At the ML-r2SCAN and r2SCAN+rVV10 level, Ra$_{2}$LaAlS$_{5}$ (space group Cmc2$_{1}$) shows an index of refraction (n) of 2.20.
According to ML-HSE06 hybrid DFT, YBiO3 (space group R-3) has an index of refraction (n) of 2.13.
At the ML-HSE06 hybrid DFT level, GaAl$_{2}$VO$_{6}$ (space group R3) shows an index of refraction (n) of 1.92.
At the ML-r2SCAN and HSE06 level, GdTi9Cu2Ge3O23 (space group C2/m) shows an index of refraction (n) of 2.27.
At the ML-HSEsol, of the electrons alone, at long wavelengths level, K$_{2}$Li$_{3}$Ga$_{5}$Se$_{5}$S$_{5}$ (space group P2/m) shows an index of refraction (n) of 2.17.
According to ML-HSE06 hybrid DFT, SbGaS$_{3}$ (space group Ama2) has an index of refraction (n) of 2.59.
At the ML-HSE06 hybrid DFT level, CaNbInO$_{4}$ (space group Pnma) shows an index of refraction (n) of 2.20.
According to ML-HSE06 hybrid DFT, Sc$_{2}$Si$_{4}$O$_{11}$ (space group P$\bar{1}$) has an index of refraction (n) of 1.69.
According to ML-HSE06 hybrid DFT, K$_{2}$Na$_{3}$P$_{3}$O$_{10}$ (space group C2/c) has an index of refraction (n) of 1.487.
According to ML-HSE06 hybrid DFT, Zn2Pd3O8 (space group C2/m) has an index of refraction (n) of 2.56.
According to ML-HSE06 hybrid DFT, O3SbAs (space group Pmmn) has an index of refraction (n) of 2.02.
According to ML-HSE06, of the electrons alone, at long wavelengths, Pb$_{3}$TeO$_{6}$ (space group R3) has an index of refraction (n) of 2.22.
According to ML-r2SCAN+U and HSE06, MnPdCl6 (space group P-1) has an index of refraction (n) of 2.20.
According to ML-HSE06 hybrid DFT, Ho$_{2}$Cr$_{2}$IrO$_{8}$ (space group P$\bar{1}$) has an index of refraction (n) of 2.32.
According to ML-HSE06 hybrid DFT, CaTiSnO5 (space group P21/c) has an index of refraction (n) of 1.97.
At the ML-r2SCAN meta-GGA level, DyBiO$_{3}$ (space group R3c) shows an index of refraction (n) of 2.20.